Estimates, from a fitted model

Columns: ML-estimated coefficient of thermal expansion [10⁻⁶/K]; ML-estimated enthalpy of formation ΔH_f [eV/atom]; ML-estimated thermal conductivity [W/m·K]; ML-estimated shear modulus G [GPa]
Al6P | 14.0 -0.14 34.2 40
Mn0.14Sb0.86O2 | 7.5 -1.61 4.02 60
GeNi5O2 | 12.8 -0.68 18.1 63
Ag2F2O6S2Zr (Cmce, #64) | 17.1 -1.82 0.82 16
Tb6PrGe15Ir9 | 10.4 -0.79 3.78 54
HfTiKP | 15.4 -0.72 12.2 26
Co0.11Zn0.89O (Fm-3m, #225) | 7.8 -1.73 7.0 49
Cd2Ge (Fm-3m, #225) | 18.5 0.01 17.6 25
MgZrF6 | -1.1 -3.97 5.9 39
Ca2Cr2H2O9 | 15.3 -2.11 2.81 22
ZrCrO4 | 6.4 -2.93 4.94 100
TaC0.188N0.752 | 6.1 -1.11 50.1 210
CeIn2SiNiS8 | 11.1 -1.08 1.04 24
TiN0.1F0.9 | 13.3 -2.32 2.82 60
Fe1.96Ga0.04N0.721C0.159 | 17.3 -0.07 4.86 72
Li0.94Te0.06 | 42.0 -0.21 38.2 5.6
Mn1.92Zn1.08O4 | 8.4 -2.01 4.90 63
CuO4Yb2 | 10.9 -2.85 4.98 60
Pb0.88Cd0.12Te | 20.6 -0.36 1.05 22
BaHfTe3 | 15.1 -1.40 0.55 21
Sr0.2Ca0.8O3H4 | 18.2 -1.68 3.14 21
Te4Ti (F-43m, #216) | 15.3 -0.48 5.5 20
Ba3O4 | 16.0 -2.59 1.31 27
BaSrLa2S5 (I4/mcm) | 14.4 -2.44 0.94 30